Estimates for ideal, clean interfaces

Calculations on BiTi8O7(010) [Cmmm] with a Ti2AlN(0001) [P6_3/mmc] overlayer with ML-predicted r2SCAN+rVV10 yield a work of separation of 3.34 J/m².
Calculations on AgMg(110) on a Ti-terminated PbTiO3(100) substrate with ML-predicted r2SCAN+rVV10 (remark: this method failed a lab check: a work of adhesion's change between two substrates) yield a work of separation of 1.31 J/m².
Calculations on Cu2HgGeS4(001) [I-42m] with a Co(100) [Fm-3m] overlayer with ML-predicted r2SCAN+rVV10 (remark: this method failed a lab check: work of separation) yield a work of separation of 2.33 J/m².
Calculations on Pm-3m YB6(110) on Pm-3m LaSn3(110) with ML-predicted r2SCAN+rVV10 yield a work of separation of 1.71 J/m².
Calculations on Im-3m Fe(100) on I4/mmm Pt2Si(112) with ML-predicted r2SCAN+rVV10 yield a work of separation of 3.8 J/m².
With ML-predicted r2SCAN+rVV10, we obtain for NaI(100) [Fm-3m] with a Cu2SnTe3(010) [Imm2] overlayer (remark: this method failed a lab check: work of separation) a work of separation of 0.24 J/m².
With ML-predicted r2SCAN+rVV10, we obtain for PbTiO3(100) [P4mm] with a SrZrO3(001) [Pnma] overlayer a work of separation of 2.02 J/m².
Calculations on Zr3AlN(001) [Cmcm] with a La(111) [Fm-3m] overlayer with ML-predicted r2SCAN+rVV10 yield a work of separation of 2.39 J/m².
Calculations on RuB2(110) [Pmmn] with an Ac(111) [Fm-3m] overlayer with ML-predicted r2SCAN+rVV10 yield a work of separation of 2.77 J/m².
Calculations on Pm-3m NdCd(111) on Pm-3m Cu3Au(111) with ML-predicted r2SCAN+rVV10 yield a work of separation of 2.49 J/m².
Calculations on RuAl2(111) [Fddd] with an Ag2O(110) [Pn-3m] overlayer with ML-predicted r2SCAN+rVV10 yield a work of separation of 3.76 J/m².
With ML-predicted r2SCAN+rVV10, we obtain for SrAg5(0001) [P6/mmm] with a CuAl2(110) [I4/mcm] overlayer a work of separation of 2.12 J/m².
Calculations on IrSi(011) [Pnma] with a HfB2(11-20) [P6/mmm] overlayer with ML-predicted r2SCAN+rVV10 yield a work of separation of 4.86 J/m².
Calculations on NdSe2(10-2) [P2_1/c] with a La2BiO2(103) [I4/mmm] overlayer with ML-predicted r2SCAN+rVV10 (remark: this method failed a lab check: work of separation) yield a work of separation of 1.29 J/m².
Calculations on Pnma ZrPtGe(100) on I4/mmm Y2BiO2(001) with ML-predicted r2SCAN+rVV10 yield a work of separation of 3.17 J/m².
Calculations on Au(100) [Fm-3m] with a ZrRh3(111) [Pm-3m] overlayer with ML-predicted r2SCAN+rVV10 yield a work of separation of 3.42 J/m².
With ML-predicted r2SCAN+rVV10, we obtain for Immm V3B4(001) on Fm-3m RbCl(100) (remark: this method failed a lab check: work of separation) a work of separation of 0.47 J/m².
With ML-predicted r2SCAN+rVV10, we obtain for AlF3(01-12) [R-3c] with a Ta4N5(001) [I4/m] overlayer (remark: this method failed a lab check: work of separation) a work of separation of 1.04 J/m².
With ML-predicted r2SCAN+rVV10, we obtain for BeO(0001)B [P6_3mc] with a ZnSiO3(100) [C2/c] overlayer a work of separation of 2.09 J/m².
With ML-predicted r2SCAN+rVV10, we obtain for V2MoO8(010) [Cmm2] with a TaSe3(10-1) [P2_1/m] overlayer (remark: this method failed a lab check: work of separation) a work of separation of 0.24 J/m².
Calculations on Na2PtO2(001) [Immm] with a LaRu2(110) [Fd-3m] overlayer with ML-predicted r2SCAN+rVV10 (remark: this method failed a lab check: work of separation) yield a work of separation of 1.45 J/m².
Calculations on MoO3(100) [Pnma] with a K2Se(111) [Fm-3m] overlayer with ML-predicted r2SCAN+rVV10 yield a work of separation of 0.44 J/m².
With ML-predicted r2SCAN+rVV10, we obtain for CuScO2(11-20) [P6_3/mmc] with a CoSi2(110) [Fm-3m] overlayer (remark: this method failed a lab check: work of separation) a work of separation of 1.44 J/m².
With ML-predicted r2SCAN+rVV10, we obtain for BeSe(110) [F-43m] with a KNO3(11-20) [R3m] overlayer a work of separation of 0.48 J/m².